Estimates from a network trained on simulations for real and hypothetical materials (not simulated directly):

When the In0.5625Al0.3125Ga0.125P/AlAs0.9375Sb0.0625 heterojunction on a (110) InP substrate is calculated with ML-HSE06 + spin-orbit coupling (remark: this method failed a lab check), the hole barrier from the first layer into the second is -0.2 eV.
When a-Al0.76Si0.2Y0.04O1.6 is calculated with an ML model of a learned potential, the density is 2.9 g/cm³.
When a-In0.08Ge0.15Se0.77 is calculated with ML-r2SCAN+rVV10 (remark: a learned potential made the glass), the Young's modulus is 16 GPa.
When tetragonal TiHfN2 (space group P4/mmm) is calculated with ML-r2SCAN, the mean linear thermal expansion at 300 K is 8 ppm/K.
When largely disordered W3La on amorphous HfO2 with 7 O/nm² between them is calculated with ML-r2SCAN (remark: a learned potential made the glass; this method failed a lab check), the effective work function is 3.5 eV.
When orthorhombic Rb2HfS3 (space group Cmcm) is calculated with ML-r2SCAN, the mean lattice thermal conductivity with one isotope of each element at 300 K by the Boltzmann equation in r2SCAN is 0.8 W/(m K).
When orthorhombic InGaW2N6 (space group Ama2) is calculated with ML-r2SCAN, the hole mass is 1.6 m_e.
We ran ML-r2SCAN on Gd2WO6 (space group P-3m1) and found that its formation energy is -3.2 eV/atom.